Estimates, from a fitted model

# ML-estimated lattice constant [Angstrom]; ML-estimated highest Raman-active frequency [cm⁻¹]
W-Al-Rh compound WAlRh<sub>2</sub> (Fm-3m, #225) 4.63 313
CoPbF<sub>6</sub> (cobalt lead fluoride) (R-3, #148) 5.26 543
Ta3FeSiO11 (R-3c) 6.8 1044
CaSi<sub>0.2368</sub>Sn<sub>0.7102</sub>Sb<sub>2</sub> (P4/nmm, #129) 8.4 291
S<sub>0.01</sub>O<sub>0.99</sub> (P3<sub>2</sub>21, #154) 5.49 1711
Ge<sub>7</sub>Rh<sub>3</sub> (Im-3m, #229) 7.4 296
SrMg2Cu9 (P63/mmc) 5.40 282
In<sub>2</sub>MgTe<sub>2</sub>O<sub>2</sub> (R-3m, #166) 4.21 559